trigonal tungsten silver zinc carbide W4Ag3Zn4C2 in No. 164
functional: ML-r²SCAN, quasi-harmonic to first order
mean linear thermal expansion coefficient at 300 K from r2SCAN: 12.3 10⁻⁶/K

tetragonal MgPd5Ga intermetallic in No. 123
functional: ML-r2SCAN
α_V/3 at 300 K: 13.0 10⁻⁶/K